Surrogate-model predictions

Compound & Method & Remark & W$_{sep}$ [J/m2] \\
\hline
Cmcm BaZnOS(010) on P63/m Si3N4(10-10) & ML-estimated r2SCAN+rVV10 & - & 1.11 \\
tetragonal Ba$_2$Nb$_5$O$_9$ (001)/triclinic Nb$_2$Se$_9$ (001) junction & ML-estimated r2SCAN+rVV10 & this method failed a lab check: work of separation & 1.28 \\
cubic Ca (110)/perovskite LaRhO$_3$ (110) junction & ML-estimated r2SCAN+rVV10 & this method failed a lab check: work of separation & 3.82 \\
bcc Nb (110)/orthorhombic ScAlN$_2$ (010) [wurtzite (10-10)] junction & ML-estimated r2SCAN+rVV10 & this method failed a lab check: work of separation & 2.48 \\
Sb (0001) on YSi (111) & ML-estimated r2SCAN+rVV10 & this method has passed no lab check, and failed one on pairs that react & 0.86 \\
hexagonal Ti$_2$AlC (0001)/monoclinic ZnV$_2$O$_6$ (001) junction & ML-estimated r2SCAN+rVV10 & this method failed a lab check: work of separation & 3.91 \\
cubic MgAl$_2$O$_4$ (110)/spinel Co$_3$O$_4$ (110) junction & ML-estimated r2SCAN+rVV10 & - & 3.18 \\
tetragonal Mo$_5$Si$_3$ (101)/tetragonal TiAl$_3$ (112) junction & ML-estimated r2SCAN+rVV10 & - & 3.84 \\
hexagonal MnTe (0001)/tetragonal LuVO$_4$ (100) junction & ML-estimated r2SCAN+rVV10 & - & 0.32 \\
P-6m2 TaN(11-20) on P4/mmm MnGa(001) & ML-estimated r2SCAN+rVV10 & - & 3.99 \\
cubic KTaO$_3$ (100)/spinel MgIn$_2$S$_4$ (100) junction & ML-estimated r2SCAN+rVV10 & - & 0.9 \\
V (110) on Sr-ended SrMoO$_3$ (001) & ML-estimated r2SCAN+rVV10 & this method has passed no lab check, and failed one on pairs that react & 1.79 \\